Crystal, Symmetry, Theory, Estimated band gap [eV]
Li4WO5, I4, ML-HSE06, 4.93